Surrogate-model predictions

formula	space group	case	theory	remark	transition level for +3/+1 relative to the VBM [eV]
HfO2	Pca21	Se substituting for O directly beside Sc substituting for Hf	ML-estimated HSE06	shallow levels aren't counted	1.34